{"formula": "cubic Mg1 Zr1", "sg": "Fd-3m, cubic", "xc": "ML-r2SCAN meta-GGA", "remark": "probably metallic, and in good metals electrons carry most of the heat", "amorphous limit of the lattice thermal conductivity [W/(m·K)]": 0.76}
{"formula": "tetragonal Hg2 S4 Se1 Zn3", "sg": "I-4m2, tetragonal", "xc": "ML-r2SCAN+rVV10", "amorphous limit of the lattice thermal conductivity [W/(m·K)]": 0.56}
{"formula": "rhombohedral Ga4 Rh5 Ta1", "sg": "R-3m, rhombohedral", "xc": "ML-r2SCAN meta-GGA", "remark": "probably metallic, and in good metals electrons carry most of the heat", "amorphous limit of the lattice thermal conductivity [W/(m·K)]": 1.0}
{"formula": "Sc4SnTe3", "sg": "P2/c", "xc": "ML-r2SCAN meta-GGA", "remark": "probably metallic, and in good metals electrons carry most of the heat", "amorphous limit of the lattice thermal conductivity [W/(m·K)]": 0.63}
{"formula": "Al3In32AsP34", "sg": "C2/c", "xc": "ML-r2SCAN+rVV10", "amorphous limit of the lattice thermal conductivity [W/(m·K)]": 0.68}
{"formula": "tetragonal B1 Rh2 Ru1 Sc1", "sg": "P4/mmm, tetragonal", "xc": "ML-r2SCAN meta-GGA", "remark": "probably metallic, and in good metals electrons carry most of the heat", "amorphous limit of the lattice thermal conductivity [W/(m·K)]": 1.4}
{"formula": "triclinic Ce1 H7 Mo2 O8 S1", "sg": "P-1, triclinic", "xc": "ML-r2SCAN+rVV10", "amorphous limit of the lattice thermal conductivity [W/(m·K)]": 1.1}
{"formula": "Fe3Zn2Pd", "sg": "P4/mmm", "xc": "ML-r2SCAN meta-GGA", "remark": "probably metallic, and in good metals electrons carry most of the heat", "amorphous limit of the lattice thermal conductivity [W/(m·K)]": 1.0}
{"formula": "tetragonal Cr1 Ru5 Si4", "sg": "P4/mmm, tetragonal", "xc": "ML-r2SCAN meta-GGA", "remark": "probably metallic, and in good metals electrons carry most of the heat", "amorphous limit of the lattice thermal conductivity [W/(m·K)]": 1.5}
{"formula": "monoclinic Ge4 Nd2 Zn5", "sg": "P21/c, monoclinic", "xc": "ML-r2SCAN meta-GGA", "remark": "probably metallic, and in good metals electrons carry most of the heat", "amorphous limit of the lattice thermal conductivity [W/(m·K)]": 0.73}
{"formula": "monoclinic N2 O3 Sm4", "sg": "C2/m, monoclinic", "xc": "ML-r2SCAN meta-GGA", "amorphous limit of the lattice thermal conductivity [W/(m·K)]": 0.9}
{"formula": "tetragonal La1 Ni2 Zn4", "sg": "P4/m, tetragonal", "xc": "ML-r2SCAN meta-GGA", "remark": "probably metallic, and in good metals electrons carry most of the heat", "amorphous limit of the lattice thermal conductivity [W/(m·K)]": 0.76}